Surrogate-model predictions

TaNi₂(110) [I4/mmm]/LaB₆(111) [Pm3̄m] junction / ML-r²SCAN+rVV10 / W_sep 3 J m⁻²
Fm-3m Co2MnSi(110) on Fm-3m Pt(100) / ML-r²SCAN+rVV10 / W_sep 4.7 J m⁻²